Surrogate-model predictions

Within ML-HSE06 hybrid DFT, Fe diffusing interstitially in SnO2 (space group P4_2/mnm, No. 136) (rutile, neutral charge state) is found to have a migration barrier of 0.34 eV.
Within surrogate HSE06 hybrid DFT, the Ba_Si-Re_Si associate in alpha-quartz SiO2 (space group P3_221, No. 154) (remark: shallow levels aren't counted) is found to have a (0/-1) defect level above the top of the valence band of 3.41 eV.
The Ru_C-V_C associate in 4H-SiC (space group P6_3mc, No. 186) was studied in estimated HSE06 hybrid DFT, where its E_bind (Fermi level in the middle of the gap, isolated defects minus complex) equals 2.15 eV.
Diffusion of the Cr_Co-V_Co complex in CoSi2 (space group Fm-3m, No. 225) (fluorite-type) was studied in ML-estimated r2SCAN meta-GGA, where its migration barrier equals 2.57 eV.
The V_O-Be_i associate in m-HfO2 was studied in ML-HSE06 hybrid DFT, where its E_bind (Fermi level at the host's own trapped hole's level, isolated defects minus complex) equals -0.74 eV.
Diffusion of the Se_Te-V_Te complex in ZnTe (space group F-43m, No. 216) (zinc-blende, 2+ charge state) was studied in ML-estimated r2SCAN meta-GGA, where its migration barrier equals 1.53 eV.
Within ML-estimated HSE06 hybrid DFT, the Hf_Al-P_La associate in rhombohedral LaAlO3 is found to have an E_bind ((Hf_Al–P_La)^{•••} from Hf_Al^{•} + P_La^{••}, isolated defects minus complex) of 0.2 eV.
The W_Ti-Li_i associate in anatase (TiO2) was studied in ML-predicted HSE06 hybrid DFT, where its E_bind ((W_Ti–Li_i)^{••} from W_Ti^{•} + Li_i^{•}, isolated defects minus complex) equals -0.09 eV.
The Ge_B-Cr_i associate in hexagonal BN was studied in estimated HSE06 hybrid DFT, where its E_bind ((Ge_B–Cr_i)^{×} from Ge_B′ + Cr_i^{•}, isolated defects minus complex) equals 2.33 eV.
Within estimated HSE06 hybrid DFT, N on O's site next to P on O's site in bixbyite In2O3 (space group Ia-3) is found to have an E_bind ((N_O–P_O)^{•••••} from N_O^{••} + P_O^{•••}, isolated defects minus complex) of 1.62 eV.
Within surrogate HSE06 hybrid DFT, the Ge_Si-V_Si associate in diamond cubic Si (space group Fd-3m, No. 227) is found to have an E_bind ((Ge_Si–V_Si)^{•} from Ge_Si^{×} + V_Si^{•}, isolated defects minus complex) of 0.5 eV.
Ni diffusing interstitially in ZnO (space group P6_3mc, No. 186) (wurtzite, neutral charge state) was studied in estimated r2SCAN meta-GGA, where its migration barrier equals 0.68 eV.
Within ML-estimated HSE06 hybrid DFT, the Zn_Zr-V_Zr associate in monoclinic ZrO2 (space group P2_1/c, No. 14) is found to have an E_bind (neutral pair from neutral constituents, isolated defects minus complex) of 1.23 eV.
The Nb_Si-V_O associate in zircon-type HfSiO4 was studied in ML-estimated HSE06 hybrid DFT, where its E_bind (neutral pair from neutral constituents, isolated defects minus complex) equals 1.46 eV.
The O_S-Fe_i associate in 2H-MoS2 was studied in ML-predicted HSE06 hybrid DFT (remark: shallow levels aren't counted), where its (+2/+1) defect level above the top of the valence band equals 0.37 eV.
The As_Ga-Ta_Ga associate in β-Ga2O3 was studied in estimated HSE06 hybrid DFT, where its E_bind (Fermi level at the conduction band minimum, isolated defects minus complex) equals 0.3 eV.
Within estimated HSE06 hybrid DFT, the F_As-Ni_Ga associate in zinc-blende GaAs (space group F-43m, No. 216) is found to have an E_bind (neutral pair from neutral constituents, isolated defects minus complex) of 1.45 eV.
Within ML-predicted HSE06 hybrid DFT, Ba on Ge's site next to Y on Ge's site in rutile GeO2 (space group P42/mnm) is found to have an E_bind ((Ba_Ge–Y_Ge)^{•} from Ba_Ge^{•} + Y_Ge^{×}, isolated defects minus complex) of 1.24 eV.
The B_Mg-Lu_Mg associate in rock-salt MgO was studied in surrogate HSE06 hybrid DFT (remark: shallow levels aren't counted), where its (+1/0) defect level above the top of the valence band equals 5.49 eV.
Within estimated HSE06 hybrid DFT, the Sb_Ga-Ta_Ga associate in wurtzite GaN is found to have an E_bind ((Sb_Ga–Ta_Ga)^{••••} from Sb_Ga^{••} + Ta_Ga^{••}, isolated defects minus complex) of -1.67 eV.
Within surrogate r2SCAN meta-GGA, vanadium migration by the interstitial mechanism in AlN (space group P63mc) (wurtzite, charge +1) is found to have a migration barrier of 2.41 eV.
W migration by the interstitial mechanism in Sc2O3 (space group Ia-3) (bixbyite, charge +3) was studied in ML-r2SCAN meta-GGA, where its migration barrier equals 2.24 eV.
The Li_In-Zr_In associate in CuAu-I ordered In0.5Ga0.5As (long-range-ordered alloy) was studied in surrogate HSE06 hybrid DFT, where its E_bind (neutral pair from neutral constituents, isolated defects minus complex) equals 1 eV.
Within ML-predicted r2SCAN meta-GGA, diffusion of the W_Ga-V_Ga complex in GaP (space group F-43m, No. 216) (zinc-blende, neutral charge state) is found to have a migration barrier of 2.43 eV.
C on Sn's site next to a vacancy of O in α-SnO (space group P4/nmm) was studied in estimated HSE06 hybrid DFT, where its E_bind ((C_Sn–V_O)^{•} from C_Sn^{×} + V_O^{•}, isolated defects minus complex) equals 0.83 eV.
The Si_P-N_i associate in ZB InP was studied in ML-HSE06 hybrid DFT, where its E_bind ((Si_P–N_i)^{×} from Si_P′ + N_i^{•}, isolated defects minus complex) equals 0.98 eV.
Within ML-r2SCAN meta-GGA, Ag diffusing interstitially in C (space group Fd-3m, No. 227) (diamond-cubic, 2+ charge state) is found to have a migration barrier of 2.64 eV.
Interstitial Cl next to interstitial Li in tetragonal SrTiO3 (space group I4/mcm) was studied in surrogate HSE06 hybrid DFT (remark: shallow levels aren't counted), where its (+2/+1) defect level above the top of the valence band equals 1.69 eV.
Within estimated HSE06 hybrid DFT, the Zn_Be-H_i associate in wurtzite BeO (space group P6_3mc, No. 186) is found to have an E_bind ((Zn_Be–H_i)′′′ from Zn_Be′′ + H_i′, isolated defects minus complex) of -0.45 eV.
Within ML-HSE06 hybrid DFT, the Ba_Hf-Si_Hf associate in ordered Hf0.5Zr0.5O2 (space group Pc, No. 7) (long-range-ordered alloy) is found to have an E_bind ((Ba_Hf–Si_Hf)′′ from Ba_Hf′′ + Si_Hf^{×}, isolated defects minus complex) of 1.07 eV.
Sn on Al's site next to interstitial O in alpha-Al2O3 (space group R-3c) was studied in surrogate HSE06 hybrid DFT, where its E_bind (neutral pair from neutral constituents, isolated defects minus complex) equals 2.04 eV.
Within ML-estimated HSE06 hybrid DFT, C diffusing interstitially in AlAs (space group F-43m, No. 216) (zinc-blende, 1- charge state) is found to have a migration barrier of 1.05 eV.